ML-r2SCAN+rVV10 predicts that monolayer PtS2 on NiAl(110) has a unrelaxed work of separation of 1.35 J/m². ML-r2SCAN+rVV10 gives 1L WSSe (S side down) contacted by HfSiS a unrelaxed work of separation of 0.29 J/m². ML-r2SCAN+rVV10 predicts that 1L HfS$_2$ contacted by As(01-12) has a unrelaxed work of separation of 0.34 J/m². ML-r2SCAN+rVV10 predicts that 1L MoSi$_2$N$_4$ contacted by ZrTe$_2$ has a unrelaxed work of separation of 0.28 J/m². ML-r2SCAN+rVV10 gives 1L Bi$_2$Se$_3$ contacted by Au(111) a unrelaxed work of separation of 0.64 J/m². ML-r2SCAN+rVV10 predicts that 1L HfS$_2$ contacted by Mg(10-10) has a unrelaxed work of separation of 0.83 J/m². ML-r2SCAN+rVV10 predicts that monolayer WSSe (S side down) on Al(110) has a unrelaxed work of separation of 0.59 J/m². ML-r2SCAN+rVV10 gives 1L MoSi$_2$N$_4$ contacted by RhTe$_2$ a unrelaxed work of separation of 0.29 J/m². ML-r2SCAN+rVV10 gives 1L Bi$_2$Te$_3$ contacted by Pd(100) a unrelaxed work of separation of 2.42 J/m². ML-r2SCAN+rVV10 gives 1L MoSe$_2$ contacted by TiN(110) a unrelaxed work of separation of 1.19 J/m². ML-r2SCAN+rVV10 gives 1L PdSe$_2$ contacted by ZrC(100) a unrelaxed work of separation of 1.30 J/m². ML-r2SCAN+rVV10 predicts that 1L ZrS$_3$ contacted by Ti$_2$CCl$_2$ has a unrelaxed work of separation of 0.28 J/m². ML-r2SCAN+rVV10 predicts that 1L PtS$_2$ contacted by Ca$_2$N has a unrelaxed work of separation of 2.19 J/m². ML-r2SCAN+rVV10 predicts that 1L GeSe contacted by Co(10-10) has a unrelaxed work of separation of 3.07 J/m². ML-r2SCAN+rVV10 predicts that 1L PtS$_2$ contacted by VN(100) has a unrelaxed work of separation of 0.95 J/m². ML-r2SCAN+rVV10 predicts that 1L SnS$_2$ contacted by TiSe$_2$ has a unrelaxed work of separation of 0.24 J/m².